InIrRhV (space group #119) by ML-DFT (r2SCAN) => rms Fermi velocity 3.76 ×10⁵ m/s
CrHf2Ti (space group #139) by ML-DFT (r2SCAN) => rms Fermi velocity 2.66 ×10⁵ m/s
IrNi10CrYLa3 (space group #164) by ML-DFT (r2SCAN) => rms Fermi velocity 1.77 ×10⁵ m/s
InMn2Co3 (space group #160) by ML-DFT (r2SCAN) => rms Fermi velocity 3.08 ×10⁵ m/s
Y2Ir (space group C2/m) by ML-r2SCAN+rVV10 => rms Fermi velocity 3.15 ×10⁵ m/s
HfGe (space group #198) by ML-DFT (r2SCAN) => rms Fermi velocity 4.49 ×10⁵ m/s
Pd12NiCu7LaCa7 (space group #166) by ML-DFT (r2SCAN) => rms Fermi velocity 4.56 ×10⁵ m/s
CoPt2 (space group #12) by ML-r2SCAN+rVV10 => rms Fermi velocity 4.62 ×10⁵ m/s
Sc6SnAl2 (space group P-62m) by ML-DFT (r2SCAN) => rms Fermi velocity 2.86 ×10⁵ m/s
CoCaGe2 (space group #11) by ML-DFT (r2SCAN) => rms Fermi velocity 4.22 ×10⁵ m/s
TaNb2Mg (space group P4/mmm) by ML-DFT (r2SCAN) => rms Fermi velocity 4.46 ×10⁵ m/s
Sc3RhPt2 (space group Cmmm) by ML-DFT (r2SCAN) => rms Fermi velocity 6.87 ×10⁵ m/s
AuRh4ZnHf3Y (space group #166) by ML-DFT (r2SCAN) => rms Fermi velocity 4.09 ×10⁵ m/s
CuTi6Ge2 (space group #189) by ML-DFT (r2SCAN) => rms Fermi velocity 2.28 ×10⁵ m/s
Ru2CaB2 (space group #70) by ML-DFT (r2SCAN) => rms Fermi velocity 2.91 ×10⁵ m/s
DySb (space group #225) by ML-r2SCAN+rVV10 => rms Fermi velocity 7.67 ×10⁵ m/s
Sc2Rh2Pb (space group P4/mbm) by ML-DFT (r2SCAN) => rms Fermi velocity 4.44 ×10⁵ m/s
Sc7Zn3Si4C (space group Pm-3m) by ML-DFT (r2SCAN) => rms Fermi velocity 3.08 ×10⁵ m/s
PuRu4O10 (space group #166) by ML-DFT (r2SCAN) => rms Fermi velocity 1.58 ×10⁵ m/s
Pt2TaGa (space group P63/mmc) by ML-DFT (r2SCAN) => rms Fermi velocity 2.79 ×10⁵ m/s
YSc4Mg5 (space group P4/mmm) by ML-DFT (r2SCAN) => rms Fermi velocity 3.17 ×10⁵ m/s
Ga4Pd2MgSr (space group #166) by ML-DFT (r2SCAN) => rms Fermi velocity 7.70 ×10⁵ m/s
AuPd3Mg2 (space group #166) by ML-DFT (r2SCAN) => rms Fermi velocity 6.74 ×10⁵ m/s
MgY2CPb (space group #123) by ML-DFT (r2SCAN) => rms Fermi velocity 5.09 ×10⁵ m/s
NbZrSi2P2 (space group #99) by ML-DFT (r2SCAN) => rms Fermi velocity 5.95 ×10⁵ m/s
Ta2Te3 (space group #11) by ML-r2SCAN+rVV10 => rms Fermi velocity 2.64 ×10⁵ m/s
Ni2NbSe6 (space group #12) by ML-r2SCAN+rVV10 => rms Fermi velocity 3.28 ×10⁵ m/s
Ag8Cu3Ta21 (space group #123) by ML-DFT (r2SCAN) => rms Fermi velocity 3.66 ×10⁵ m/s
Ni6Al3NbTa2 (space group #62) by ML-DFT (r2SCAN) => rms Fermi velocity 2.38 ×10⁵ m/s
ReV6As2 (space group #190) by ML-DFT (r2SCAN) => rms Fermi velocity 1.85 ×10⁵ m/s
RhCoTi3 (space group #11) by ML-DFT (r2SCAN) => rms Fermi velocity 1.99 ×10⁵ m/s
LaLuIr2Au4 (space group Amm2) by ML-DFT (r2SCAN) => rms Fermi velocity 4.83 ×10⁵ m/s